melt-quenched amorphous TiO2-GeO2-HfO2-Al2O3 (molar ratio 36.1:35:19.7:9.3) | ML-r²SCAN+rVV10 (remark: a learned potential made the glass) | E: 105 GPa
Sn6H17Br3GeO2P2 (space group P-1) | ML-r²SCAN+rVV10 | m_e*: 0.89 mₑ
SrMo2O7(110) surface (space group Ama2) | ML-GGA-PBEsol | IP: 7.60 eV
MgGa2Ru6P6 (space group R3m) | ML-r²SCAN | shear modulus G: 91 GPa
Ta2O5(110) covered by Hf(0001) | ML-r²SCAN+rVV10 with HSE06 band edges | electron barrier height: 0.58 eV
PbSe(110)/InGaN2(010) [wurtzite (10-10)] junction | ML-r²SCAN+rVV10 with HSE06 band edges | valence band discontinuity ΔE_v (positive if higher in the film): 1.14 eV
RuGa on N-terminated diamond(110) | ML-r²SCAN | interface energy per unit area: 5.01 J/m2
LaGd3V4O16 (space group P-1) | ML-GW (G0W0@r²SCAN) | predicted band gap E_g: 5.34 eV